Estimates for ideal, clean interfaces

According to ML-r²SCAN+rVV10, protactinium nitride (111)/lithium chloride (100) (remark: this method failed a lab check: work of separation) has a work of separation of 0.5 J/m².